Surrogate-model predictions

[ML-estimated r²SCAN+rVV10] monoclinic CuAl(11-2) on an orthorhombic V2B3(010) substrate: work of separation = 3.88 J/m²
[ML-estimated r²SCAN+rVV10] P2/c ZnWO4(010) on Pmn21 AgCd2GaS4(100): work of separation = 0.62 J/m²